These calculated values have been blurred a little, so none is exact

approximate HSE06 gives a substitutional gallium impurity at the zirconium site adjacent to a substitutional hafnium impurity at the zirconium site (GaZr–HfZr) in baddeleyite (ZrO2) an association energy for neutral pair from neutral constituents (positive means attraction) of 0.46 eV.
approximate HSE06 gives a substitutional boron impurity at the silicon site adjacent to a substitutional titanium impurity at the hafnium site (BSi–TiHf) in zircon-type HfSiO4 (remark: the host may rearrange around B_Si–Ti_Hf(+2)) an association energy for B(Si)^{+1} + Ti(Hf)^{+1} -> (B(Si)–Ti(Hf))^{+2} (positive means attraction) of -0.03 eV.